# Predictions of a model fitted to DFT for real and hypothetical materials

(100) Mn2NiSe6 surface (P2_1/c, No. 14)
functional: ML-RPBE
adsorption energy of O by RPBE: 1.7 eV

Cd0.125Mg0.875Se/InP on InAs(001)
functional: ML-HSE06 with spin–orbit coupling
remark: this method failed a lab check
hole barrier from the first layer into the second: -1.2 eV

Ra2Na3LiSi2O8 (P1, No. 1)
functional: ML-r2SCAN
formation energy: -2.7 eV/atom

(0001) Na2Ca4Si4P7 surface (P3, No. 143), from the bulk band edges
functional: ML-r2SCAN
ionization potential: 2.7 eV

CaPd2As2 (Pccn, No. 56), Pd–Ca antisite pair, charge: 0
functional: ML-r2SCAN
energy to exchange two nearby atoms: 2.5 eV

Ba3Ge2Si2Se (I4cm, No. 108)
functional: ML-r²SCAN+rVV10
formation energy: -1.0 eV/atom

YRh4ZnAl2 (P4/mmm, No. 123)
functional: ML-r2SCAN
formation energy: -0.9 eV/atom

Al2ZnSeS3 (P3, No. 143)
functional: ML-r2SCAN
shear modulus: 27 GPa

Ti (P63/mmc), dilute Ir solute
functional: ML-r2SCAN
heat of solution from its element: -1.4 eV

YVCo2Sb2 (Pmn21)
functional: ML-r²SCAN+rVV10
electron effective mass: 2.0 m_e

Cs2DyPrSe2S2 (Pm, No. 6)
functional: ML-HSE06
remark: 4f levels left out
estimated band gap: 2.7 eV

(0001) Rb2GeTe3O12 surface (R-3m, No. 166)
functional: an ML model of the study of adsorption in HSE06+D4 (starting from r²SCAN's structures)
adsorption energy of CO by HSE06+D4: -1.1 eV

HfTeS (P2_1/m, No. 11)
functional: ML-r²SCAN+D4
estimated band gap: 0.1 eV

(110) MnNi5Ge surface (P4/mmm, No. 123)
functional: ML-r2SCAN
surface energy: 2.1 J/m2

amorphous Ti38.1Al2.9O15.9N43.1
functional: ML-r²SCAN with HSE06's shift
remark: a learned potential made the glass; this method failed a lab check
estimated Tauc gap: 2.8 eV

GaP (P6_3mc, No. 186), substitutional germanium on the phosphorus site (GeP)
functional: ML-DD-RSH-CAM
remark: further charges may be stable
transition level above valence band (+1/0): 0.1 eV

Zr3Pt4Ga4 (Immm, No. 71)
functional: ML-r2SCAN
plasma frequency: 3.6 eV

GaAs/Si0.78125Ge0.21875 on Ge(110)
functional: ML-HSE06 with spin–orbit coupling
remark: this method failed a lab check
hole barrier from the first layer into the second: -0.1 eV

RbAg2PSe4 (I-42m, No. 121)
functional: ML-HSE06
electronic permittivity: 5.8

Pt3Zn on a Ge (110) substrate
functional: ML-r²SCAN with HSE06 band edges
remark: this method failed a lab check
electron barrier: 0.6 eV

Si/Si0.0625Ge0.90625Sn0.03125 on GaAs(110)
functional: ML-HSE06 with spin–orbit coupling
remark: this method failed a lab check
hole barrier from the first layer into the second: -0.6 eV

Ti2Pt2C (R-3m)
functional: ML-r2SCAN
shear modulus: 86 GPa

amorphous germanium-phosphorus-tellurium-sulfur (26 at.% Ge, 11 at.% P, 15 at.% Te and 48 at.% S)
functional: ML-r²SCAN+rVV10
remark: a learned potential made the glass
density: 3.3 g/cm³

tungsten-calcium glass (65 at.% W and 35 at.% Ca)
functional: ML-r2SCAN
remark: a learned potential made the glass
formation energy: 0.5 eV/atom